Surrogate-model predictions for known or invented materials (not calculations)

[ML-r²SCAN+rVV10 shifted to the HSE06 gap] BeSn3Cl14 (P2_1/c): n at 589 nm = 1.80
[ML-r²SCAN+rVV10] niobium(100) (Im-3m)/neodymium oxybromide (001) (P4/nmm), lattice match 2: interface dipole Δ = 0.46 eV
[ML-DFT (r2SCAN)] TmFe6In6 (P6/mmm): hyperbolic bandwidth = 0.000 eV
[ML-r²SCAN+rVV10] molybdenum(100) (Im-3m)/Cr5B3(112) (I4/mcm): ΔΦ (Mo relative to Cr5B3) = -0.94 eV
[ML-DFT (r2SCAN)] SrMn2Si2 (P4/nmm): absorptive part of the interband relative permittivity at 0.5 eV = 19.4
[ML-DFT (r2SCAN)] Zr13Co3Ag18As2S2 (Pmmm): calculated density = 8.43 g/cc
[ML-r²SCAN+SOC] K3(CO3)F (R-3c): conduction-band spin-splitting coefficient α = 0.0000 eV Å
[ML-DFT (r2SCAN)] K2GePt7Rh (Amm2): absorptive part of the interband relative permittivity at 5 eV = 4.47
[ML-DFT (r2SCAN)] (01-12) MgSnF6 surface (R-3): mean in-plane tensile surface stress = 0.28 N/m
[ML-r²SCAN shifted to the HSE06 gap] BaCaAs2CN (P2_1/c): n at 589 nm = 3.01
[ML-r²SCAN+rVV10] BaAs (P-6m2): me* (∥ ab) = 0.75 m0
[ML-r²SCAN+SOC] Ag2CdSiSe2Te2 (C2): conduction-band spin-splitting coefficient α = 0.3510 eV Å
[ML-r²SCAN+SOC] CdZn(SCN)4 (I-4): spin splitting ΔEVB = 0.70 meV
[ML-r²SCAN+SOC] CdSi(PO4)2 (C2/m): spin splitting ΔEVB = 0.00 meV
[ML-DFT (r2SCAN)] Cd2TeS (R3m): energy separation ΔE to the next valence band = 0.002 eV
[ML-DFT (r2SCAN)] Sr6VNiPtAu4 (P2_1/m): density of states at the Fermi level = 0.560 per eV per atom
[ML-DFT (r2SCAN)] NbAuZnY (Pmmm): ρλ = 13.7 ×10⁻¹⁶ Ω m²
[ML-DFT (r2SCAN)] La2In5Ge (Pbam): D(EF) = 0.465 per eV per atom
[ML-r²SCAN with HSE06 band edges] BaLa2O4 (Fd-3m), F dopant on an O site (FO), at the defect's most favorable μ limit (remark: further charges may be stable): defect formation energy at the valence band maximum (q = -1) = 5.83 eV
[ML-DFT (r2SCAN)] Ac4Cu2N (R-3m): current spin polarization = -3 %
[ML-DFT (r2SCAN)] SbGaCr2S6 (P2_1/m), T = 300 K: phononic thermal diffusivity = 3.56 mm²/s
[ML-DFT (r2SCAN)] LiPa2UO8 (F222), at 300 K: median speed of heat-carrying phonons = 2.61 km s⁻¹
[ML-DFT (r2SCAN)] Lu2Sc4Te4O17 (C2): predicted ∂Eg/∂(ln V) = 2.90 eV
[ML-r²SCAN+rVV10 shifted to the HSE06 gap] C14H12Al2O4 (P2_1/c): direct optical absorption coefficient α at λ = 589 nm = 0.0 per μm
[ML-DFT (r2SCAN)] PaOBr2 (Pbam): hole DOS mass mdh = 24.1 m0
[ML-DFT (r2SCAN)] YPdSb2 (P4/nmm): net magnetization = 0.000 Bohr magnetons per atom
[ML-DFT (r2SCAN)] Ti2CrAl (Fm-3m): absorptive part of the interband relative permittivity at 0.75 eV = 27.9
[ML-r²SCAN shifted to the HSE06 gap] Sr2CdWO6 (P21/c): n at 589 nm = 2.11
[ML-DFT (r2SCAN)] HfTi3N2Se2 (P3m1): modulus of hydrostatic compression = 171 GPa
[ML-DFT (r2SCAN)] Sc2MoN (P4/nmm): bulk resistivity times mean free path along the axis where the product is largest = 52 ×10⁻¹⁶ Ω m²
[ML-DFT (r2SCAN)] Fr2Sn(SeO4)2 (R-3m): cohesive energy including spin-orbit coupling = 3.70 eV per atom
[ML-DFT (r2SCAN)] In3FeW4 (I-42m): absorptive part of the interband relative permittivity at 1.5 eV = 31.1